Al0.58Si0.28Sc0.14O0.656N0.656 glass was studied in ML-r2SCAN+rVV10 (remark: a learned potential made the glass), where its mass density (ρ) equals 3.2 g/cm3.
53.3B2O3–33.3CaO–13.3P2O5 glass (mol%) was studied in ML-r2SCAN+rVV10 (remark: a learned potential made the glass), where its mass density (ρ) equals 2.4 g/cm3.
Within ML-r2SCAN+rVV10, amorphous Si50Mo50 oxide (remark: a learned potential made the glass) is found to have a mass density (ρ) of 3.5 g/cm3.
amorphous As10Ge18Se58Te14 was studied in ML-r2SCAN+rVV10 (remark: a learned potential made the glass), where its mass density (ρ) equals 4.4 g/cm3.
Within ML-r2SCAN+rVV10, 35La2O3–18.3Y2O3–33.3ZrO2–13.3Al2O3 glass (mol%) (remark: a learned potential made the glass) is found to have a mass density (ρ) of 5.5 g/cm3.
Within ML-r2SCAN+rVV10, Ga43Ge6Se51 glass (remark: a learned potential made the glass) is found to have a mass density (ρ) of 4.9 g/cm3.
Within ML-r2SCAN+rVV10, 32.9Nb2O5–60.1TiO2–7Y2O3 glass (mol%) (remark: a learned potential made the glass) is found to have a mass density (ρ) of 4.4 g/cm3.
Within ML-r2SCAN+rVV10, 84.8SiO2–8.7Y2O3–6.5SrO glass (mol%) (remark: a learned potential made the glass) is found to have a mass density (ρ) of 2.9 g/cm3.
Within ML-r2SCAN, non-crystalline Mg50Zr34Co16 (remark: a learned potential made the glass) is found to have a mass density (ρ) of 4.2 g/cm3.
Within ML-r2SCAN+rVV10, Si0.93La0.07O1.003N0.641 glass (remark: a learned potential made the glass) is found to have a mass density (ρ) of 3.0 g/cm3.
Within ML-r2SCAN, amorphous Ta49Cu38Si13 (remark: a learned potential made the glass) is found to have a mass density (ρ) of 12.9 g/cm3.
amorphous Ni64Bi23Si13 oxide was studied in ML-r2SCAN+rVV10 (remark: a learned potential made the glass), where its mass density (ρ) equals 6.4 g/cm3.
amorphous Hf73Al18Ca9 oxide was studied in ML-r2SCAN+rVV10 (remark: a learned potential made the glass), where its mass density (ρ) equals 8.0 g/cm3.
49.2Al2O3–36.1ZrO2–14.8Na2O glass (mol%) was studied in ML-r2SCAN+rVV10 (remark: a learned potential made the glass), where its mass density (ρ) equals 3.5 g/cm3.
Within ML-r2SCAN+rVV10, amorphous Zn50In36Ga14 oxide (remark: a learned potential made the glass) is found to have a mass density (ρ) of 6.1 g/cm3.
Within ML-r2SCAN+rVV10, 79.5HfO2–20.5Nb2O5 glass (mol%) (remark: a learned potential made the glass) is found to have a mass density (ρ) of 7.6 g/cm3.
Sb17Ag4Se65Te14 glass was studied in ML-r2SCAN+rVV10 (remark: a learned potential made the glass), where its mass density (ρ) equals 5.2 g/cm3.
amorphous Fe83Zr7Si6Cu4 was studied in ML-r2SCAN (remark: a learned potential made the glass), where its mass density (ρ) equals 7.4 g/cm3.
47Y2O3–35Bi2O3–18Al2O3 glass (mol%) was studied in ML-r2SCAN+rVV10 (remark: a learned potential made the glass), where its mass density (ρ) equals 6.3 g/cm3.
Within ML-r2SCAN+rVV10, amorphous Cu93Ti7 oxide (remark: a learned potential made the glass) is found to have a mass density (ρ) of 5.6 g/cm3.
Within ML-r2SCAN+rVV10, 38SrO–31SiO2–31TiO2 glass (mol%) (remark: a learned potential made the glass) is found to have a mass density (ρ) of 3.7 g/cm3.
Within ML-r2SCAN+rVV10, Si0.82Zr0.18O1.106N0.596 glass (remark: a learned potential made the glass) is found to have a mass density (ρ) of 3.1 g/cm3.
Within ML-r2SCAN+rVV10, P40Sn13Te47 glass (remark: a learned potential made the glass) is found to have a mass density (ρ) of 5.0 g/cm3.
41SiO2–32MgO–27SrO glass (mol%) was studied in ML-r2SCAN+rVV10 (remark: a learned potential made the glass), where its mass density (ρ) equals 3.3 g/cm3.